Estimated by a model fitted to DFT

## aluminum arsenide (F-43m), interstitial phosphorus (P_i) diffusion, zinc-blende, q = 0
estimated DFT (r2SCAN) results
migration barrier: 1.02 eV

## Y3Al5O12 (Ia-3d), Zr migration by the interstitial mechanism, garnet, charge +2
ML-estimated DFT (r2SCAN) results
migration barrier: 1.34 eV

## germania (P3_121), interstitial tellurium (Te_i) diffusion, α-quartz, q = +1
estimated DFT (r2SCAN) results
migration barrier: 0.78 eV

## MgO (Fm-3m), Cu migration by the interstitial mechanism, rock-salt, charge +2
surrogate DFT (r2SCAN) results
migration barrier: 0.71 eV

## silica (P3_221), interstitial silver (Ag_i) diffusion, α-quartz, q = +2
estimated DFT (r2SCAN) results
migration barrier: 0.17 eV

## tantalum nitride (P-6m2), migration of the Ru_N–V_N pair, WC-type
ML-DFT (r2SCAN) results
migration barrier: 4.9 eV

## tin monoxide (P4/nmm), interstitial bromine (Br_i) diffusion, tetragonal, q = -1
ML-predicted DFT (r2SCAN) results
migration barrier: 0.22 eV

## silicon carbide (P6_3mc), migration of the Cu_C–V_C pair, 4H, q = -1
ML-estimated hybrid DFT (HSE06) results
migration barrier: 4.58 eV

## gallium antimonide (F-43m), interstitial bromine (Br_i) diffusion, zinc-blende, q = +1
ML-predicted DFT (r2SCAN) results
migration barrier: 1.09 eV

## HfSiO4 (I41/amd), Sr migration by the interstitial mechanism, zircon-type, charge +2
ML-predicted hybrid DFT (HSE06) results
migration barrier: 0.44 eV

## carbon (Fd-3m), interstitial beryllium (Be_i) diffusion, diamond-cubic, q = +2
estimated DFT (r2SCAN) results
migration barrier: 1.05 eV

## lithium tantalate (R3c), interstitial arsenic (As_i) diffusion, rhombohedral, q = +3
ML-DFT (r2SCAN) results
migration barrier: 1.83 eV

## GaN (P63mc), O migration by the interstitial mechanism, wurtzite, charge -2
ML-predicted hybrid DFT (HSE06) results
migration barrier: 1.65 eV

## hafnia (P2_1/c), migration of the Re_Hf–V_Hf pair, monoclinic, q = -1
surrogate hybrid DFT (HSE06) results
migration barrier: 3.5 eV